Estimates for ideal, clean interfaces

Crystal  Method  Remark  Result
Ti(0001) on a TiSi2(021) [Cmcm] substrate  ML-predicted r2SCAN+rVV10  -  ideal work of separation (W_sep) 4.18 J/m^2
Pb(111) in contact with YF3(010)  ML-predicted r2SCAN+rVV10  this method failed a lab check: a work of adhesion's change between two substrates  separation work 0.26 J/m^2
Ga(010) in contact with Nb2C(0001)  ML-predicted r2SCAN+rVV10  this method has passed no lab check, and failed one on pairs that react  separation work 3.81 J/m^2
Pd(111) in contact with Nb-terminated NbB2(0001)  ML-predicted r2SCAN+rVV10  this method has passed no lab check, and failed one on pairs that react  separation work 5.56 J/m^2
AgLaOS(001) on a Ca3WO6(001) substrate  ML-predicted r2SCAN+rVV10  -  ideal work of separation (W_sep) 1.48 J/m^2
Be(0001) on a monoclinic BiVO4(110) substrate  ML-predicted r2SCAN+rVV10  this method failed a lab check: work of separation  ideal work of separation (W_sep) 0.96 J/m^2
SiTe2(01-11) on a cubic NbN(100) substrate  ML-predicted r2SCAN+rVV10  -  ideal work of separation (W_sep) 1.43 J/m^2
Ti2Se(010) on a BAs(111)B substrate  ML-predicted r2SCAN+rVV10  this method failed a lab check: work of separation  ideal work of separation (W_sep) 2.54 J/m^2